Properties predicted by machine learning for materials that may not exist (not simulated directly).

ML-r2SCAN run on solid solution of beryllium in tungsten at a temperature of 400 K finished: grain boundary segregation free energy = -1.83 eV
ML-r2SCAN run on BBaAl₃C₄ in P1̄, No. 2 finished: static k value = 15.6